Surrogate-model predictions

{"compound": "P63/mmc Co(10-10) on Fm-3m KCl(110)", "method": "ML-estimated r²SCAN+rVV10", "remark": "this method failed a lab check: work of separation", "work of separation per unit area [J/m2]": 0.58}
{"compound": "hexagonal Hf(0001) on a tetragonal Ga2Te5(101) substrate", "method": "ML-estimated r²SCAN+rVV10", "remark": "this method failed a lab check: work of separation", "work of separation per unit area [J/m2]": 2.85}
{"compound": "Pm-3m TmIn3(100) on I41/amd ScPO4(110)", "method": "ML-estimated r²SCAN+rVV10", "remark": "this method failed a lab check: work of separation", "work of separation per unit area [J/m2]": 0.88}
{"compound": "cubic BaNbO3(100) on a L12 HfIr3(110) substrate", "method": "ML-estimated r²SCAN+rVV10", "work of separation per unit area [J/m2]": 3.24}